Output of a DFT surrogate for real and hypothetical materials

HoKSe$_2$ (space group R-3m, no. 166), T = 300 K
functional: ML-r2SCAN+rVV10
four phonon percent of heat carrying phonons scattering: 10

La3Rh2Ni4 (space group C2/m)
functional: ML-r2SCAN
reflectance (550 nm): 57 %